Predictions of a model fitted to DFT for materials that may not exist (not first-principles results)

With ML-r²SCAN, we obtain for the (130) surface plane of orthorhombic FeGaAl2 [Cmcm, #63] a vacuum work function of 4.3 eV.